# Estimates from a network trained on simulations for possibly hypothetical materials

Within ML-vdW-DF-cx, MgHf2N2 in P-3m1 is found to have an estimated band gap Eg of 0.0 eV.

Within ML-r²SCAN+rVV10, C2H12Br6N2Si in P21/c is found to have an estimated band gap Eg of 3.8 eV.